Surrogate-model predictions

When Sb replacing Al neighboring Sc replacing Al in AlAs (aluminum arsenide) is calculated with surrogate hybrid DFT (HSE06) (remark: shallow levels aren't counted), the transition level ε(+/0) measured from the VBM is 1.3 eV. We ran ML-predicted hybrid DFT (HSE06) on Ti replacing Si neighboring the Zr vacancy in zircon (ZrSiO<sub>4</sub>) (remark: shallow levels aren't counted) and found that its transition level ε(4-/5-) measured from the VBM is 6.43 eV. When S replacing O neighboring Sc replacing Ga in β-gallium oxide (C2/m, No. 12) is calculated with ML-estimated hybrid DFT (HSE06) (remark: shallow levels aren't counted), the transition level ε(4+/2+) measured from the VBM is 1.23 eV. We ran estimated hybrid DFT (HSE06) on Hf replacing Y neighboring interstitial Be in C-type yttrium oxide (remark: shallow levels aren't counted) and found that its transition level ε(+/0) measured from the VBM is 5.1 eV. We ran ML-estimated hybrid DFT (HSE06) on Al replacing Hf neighboring interstitial Mn in HfZrO<sub>4</sub> (HZO) (Pc, No. 7) (modeled as an ordered alloy) (remark: shallow levels aren't counted) and found that its transition level ε(0/-) measured from the VBM is 3.97 eV. We ran surrogate hybrid DFT (HSE06) on As replacing Si neighboring interstitial Cu in zircon-type hafnium silicate (remark: shallow levels aren't counted) and found that its transition level ε(2-/4-) measured from the VBM is 6.93 eV. We ran surrogate hybrid DFT (HSE06) on P replacing Hf neighboring a native O interstitial in m-hafnium oxide (remark: shallow levels aren't counted) and found that its transition level ε(2+/+) measured from the VBM is 0.9 eV. When As replacing C neighboring Zr replacing C in 4H-silicon carbide is calculated with estimated hybrid DFT (HSE06) (remark: shallow levels aren't counted), the transition level ε(3+/2+) measured from the VBM is 0.53 eV. We ran surrogate hybrid DFT (HSE06) on interstitial Cu neighboring interstitial Li in GaN (gallium nitride) (remark: shallow levels aren't counted) and found that its transition level ε(3+/2+) measured from the VBM is 0.06 eV. When Cl replacing O neighboring S replacing O in Cu<sub>2</sub>O (cuprous oxide) (Pn-3m, No. 224) is calculated with ML-estimated hybrid DFT (HSE06) (remark: shallow levels aren't counted), the transition level ε(+/-) measured from the VBM is 1.3 eV. We ran ML-predicted hybrid DFT (HSE06) on N replacing S neighboring O replacing S in zinc blende ZnS (F-43m, No. 216) (remark: shallow levels aren't counted) and found that its transition level ε(+/0) measured from the VBM is 0.17 eV. When a substitutional Si dopant neighboring interstitial Cl in cubic diamond (carbon) is calculated with ML-hybrid DFT (HSE06) (remark: shallow levels aren't counted), the transition level ε(0/-) measured from the VBM is 4.19 eV. When C replacing N neighboring Re replacing Al in AlN (aluminum nitride) is calculated with ML-estimated hybrid DFT (HSE06) (remark: shallow levels aren't counted), the transition level ε(-/2-) measured from the VBM is 5.48 eV. When Br on O's site next to interstitial N in bixbyite In2O3 (Ia-3) is calculated with estimated hybrid DFT (HSE06) (remark: shallow levels aren't counted), the transition level ε(2+/+) measured from the VBM is 1.59 eV. We ran estimated hybrid DFT (HSE06) on F replacing O neighboring interstitial C in α-quartz silica (P3<sub>2</sub>21, No. 154) (remark: shallow levels aren't counted) and found that its transition level ε(3+/2+) measured from the VBM is 0.97 eV. When La replacing Al neighboring interstitial vanadium in corundum (alumina) is calculated with surrogate hybrid DFT (HSE06) (remark: shallow levels aren't counted), the transition level ε(2+/+) measured from the VBM is 4.18 eV. We ran estimated hybrid DFT (HSE06) on Ba on Zr's site next to Fe on Zr's site in monoclinic ZrO2 (P21/c) (remark: shallow levels aren't counted) and found that its transition level ε(3-/4-) measured from the VBM is 3.85 eV. We ran surrogate hybrid DFT (HSE06) on Ta on Sc's site next to interstitial Ni in cubic Sc2O3 (Ia-3) (remark: shallow levels aren't counted) and found that its transition level ε(0/-) measured from the VBM is 5.33 eV. When Cu replacing Ga neighboring interstitial Co in GaAs (gallium arsenide) is calculated with ML-predicted hybrid DFT (HSE06) (remark: shallow levels aren't counted), the transition level ε(0/-) measured from the VBM is 0.23 eV. We ran ML-hybrid DFT (HSE06) on Ba replacing Si neighboring O replacing N in beta-silicon nitride (P6<sub>3</sub>/m, No. 176) (remark: shallow levels aren't counted) and found that its transition level ε(+/0) measured from the VBM is 1.19 eV. When a substitutional S dopant neighboring interstitial Fe in Si (silicon) is calculated with ML-estimated hybrid DFT (HSE06) (remark: shallow levels aren't counted), the transition level ε(+/0) measured from the VBM is 0.68 eV. We ran estimated hybrid DFT (HSE06) on I replacing O neighboring S replacing N in sinoite (disilicon dinitride oxide) (remark: shallow levels aren't counted) and found that its transition level ε(2+/0) measured from the VBM is 4.01 eV. When Mo replacing Ga neighboring the Ga vacancy in GaSb (gallium antimonide) is calculated with ML-hybrid DFT (HSE06) (remark: shallow levels aren't counted), the transition level ε(-/2-) measured from the VBM is 0.3 eV. We ran ML-estimated hybrid DFT (HSE06) on Be replacing Mo neighboring Sc replacing Mo in molybdenite (molybdenum disulfide) (P6<sub>3</sub>/mmc, No. 194) (remark: shallow levels aren't counted) and found that its transition level ε(0/-) measured from the VBM is 0.04 eV. When Li on Zn's site next to interstitial Co in wurtzite ZnO (P63mc) is calculated with surrogate hybrid DFT (HSE06) (remark: shallow levels aren't counted), the transition level ε(2+/+) measured from the VBM is 0.97 eV. We ran ML-predicted hybrid DFT (HSE06) on Ge replacing Sr neighboring K replacing Ti in antiferrodistortive strontium titanate (remark: shallow levels aren't counted) and found that its transition level ε(-/3-) measured from the VBM is 2.55 eV. We ran ML-predicted hybrid DFT (HSE06) on As replacing Ga neighboring Ge replacing In in InGaZnO<sub>4</sub> (IGZO) (P2/m, No. 10) (modeled as an ordered alloy) (remark: shallow levels aren't counted) and found that its transition level ε(3+/+) measured from the VBM is 2.42 eV. We ran ML-hybrid DFT (HSE06) on Fe replacing W neighboring Zn replacing W in 2H-tungsten diselenide (P6<sub>3</sub>/mmc, No. 194) (remark: shallow levels aren't counted) and found that its transition level ε(0/-) measured from the VBM is 0.45 eV. We ran surrogate hybrid DFT (HSE06) on Mg replacing Be neighboring Si replacing O in wurtzite beryllium oxide (P6<sub>3</sub>mc, No. 186) (remark: shallow levels aren't counted) and found that its transition level ε(+/0) measured from the VBM is 3.56 eV. We ran ML-estimated hybrid DFT (HSE06) on Sc replacing Mg neighboring Zn replacing Mg in MgO (magnesium oxide) (remark: shallow levels aren't counted) and found that its transition level ε(2+/+) measured from the VBM is 0.53 eV. When C replacing Al neighboring Nb replacing La in rhombohedral lanthanum aluminate is calculated with ML-hybrid DFT (HSE06) (remark: shallow levels aren't counted), the transition level ε(3+/2+) measured from the VBM is 3.15 eV.